Machine-learning estimates, not calculations

[ML-estimated DFT-r2SCAN] zinc-blende boron arsenide, diffusion of interstitial La, 3+ charge state: migration barrier = 2.11 eV
[surrogate DFT-HSE06] h-BN (space group P63/mmc), Mg on B's site next to Na on B's site: binding energy E_b (isolated defects minus complex) for Mg_B^- + Na_B^- ⇌ (Mg_B-Na_B)^2- = 0.73 eV
[surrogate DFT-HSE06] gallium arsenide, Li substituting for Ga paired with a Cu interstitial defect (Li_Ga–Cu_i): binding energy E_b (isolated defects minus complex) for Li_Ga^2- + Cu_i^+ ⇌ (Li_Ga-Cu_i)^- = 1.08 eV
[ML-predicted DFT-HSE06] cubic yttrium oxide (space group #206), Y vacancy paired with a K interstitial defect (V_Y–K_i): binding energy E_b (isolated defects minus complex) for V_Y^3- + K_i^+ ⇌ (V_Y-K_i)^2- = 2.32 eV
[estimated DFT-HSE06] 4H-silicon carbide, Mg substituting for Si paired with Se substituting for C (Mg_Si–Se_C) (remark: shallow levels aren't counted): (+/2+) double donor level above the valence band = 0.04 eV
[ML-estimated DFT-HSE06] 2H-molybdenum disulfide (space group #194), F substituting for S paired with Mg substituting for Mo (F_S–Mg_Mo) (remark: shallow levels aren't counted): (2-/-) double acceptor level above the valence band = 0.79 eV
[ML-estimated DFT-HSE06] silicon, substitutional Sb impurity paired with a Fe interstitial defect (Sb_Si–Fe_i) (remark: shallow levels aren't counted): (+/2+) double donor level above the valence band = 0.34 eV
[ML-estimated DFT-HSE06] 2H-tungsten disulfide (space group #194), Li substituting for W paired with a Fe interstitial defect (Li_W–Fe_i) (remark: shallow levels aren't counted): (0/+) donor level above the valence band = 0.18 eV